Q: What does ML-r2SCAN+rVV10 give for RhZnTe4 [C2/m]?
A: The bulk modulus B is 51 GPa.

Q: What does ML-DFT (PBEsol) give for Bi3Ga2As [Pnma]?
A: The bulk modulus B is 35 GPa.